Rough figures, taken from calculations and perturbed at random.

With exchange and correlation described by approximate HSE, the energy at the top of the highest solute-atom jump for Si-vacancy-assisted migration of Si-site Ge in Si (Fd-3m, diamond-cubic, q = 0) is 0.2 eV.
Checked the approximate r²SCAN energy at the top of the highest solute-atom jump for Cu migration by the vacancy mechanism in Al (Fm-3m, fcc, on Al's site, paired with a vacancy of Al) and got about 0.89 eV.
Note that the approximate r²SCAN energy at the top of the highest solute-atom jump for O-vacancy-assisted migration of O-site C in Al2O3 (C2/m, θ-phase, q = -2) (remark: At the highest saddle the closed shell isn't the lowest electronic state) is 3.02 eV.
Q: What is the approximate r²SCAN energy at the top of the highest solute-atom jump for Pt-vacancy-assisted migration of Pt-site Mo in Pt (Fm-3m, fcc)? A: 2.11 eV.
The approximate r²SCAN data give the energy at the top of the highest solute-atom jump for N-vacancy-assisted migration of N-site C in BN (P6_3/mmc, hexagonal, q = 0) as about 5.14 eV.
